Estimated by a model fitted to DFT

Calculations on the tetragonal zinc tin phosphide (110)/tetragonal copper indium diselenide (110) interface with ML-predicted r²SCAN+rVV10 yield an ideal work of separation (W_sep) of 1.5 J/m².

With ML-predicted r²SCAN+rVV10, we obtain for the monoclinic gadolinium niobate (010)/monoclinic tantalum oxynitride (111) interface an ideal work of separation (W_sep) of 1.1 J/m².

Calculations on the cubic YRh2(111)/orthorhombic calcium chloride (110) interface with ML-predicted r²SCAN+rVV10 (remark: this method failed a lab check: work of separation) yield an ideal work of separation (W_sep) of 0.9 J/m².

With ML-predicted r²SCAN+rVV10, we obtain for the tetragonal cobalt distannide (101)/orthorhombic barium hydride (100) interface (remark: this method failed a lab check: work of separation) an ideal work of separation (W_sep) of 0.9 J/m².

With ML-predicted r²SCAN+rVV10, we obtain for Pm-3n V3Si(110) on Fm-3m NaF(100) (remark: this method failed a lab check: work of separation) an ideal work of separation (W_sep) of 0.8 J/m².

With ML-predicted r²SCAN+rVV10, we obtain for the tetragonal dicobalt boride (110)/hexagonal molybdenum ditelluride (0001) interface (remark: this method failed a lab check: work of separation) an ideal work of separation (W_sep) of 1.7 J/m².

With ML-predicted r²SCAN+rVV10, we obtain for the cubic copper(110)/tetragonal Nb5Ge3(110) interface an ideal work of separation (W_sep) of 3.9 J/m².

Calculations on R-3m KLaO2(0001) on C2221 BaNb2O6(001) with ML-predicted r²SCAN+rVV10 yield an ideal work of separation (W_sep) of 1.1 J/m².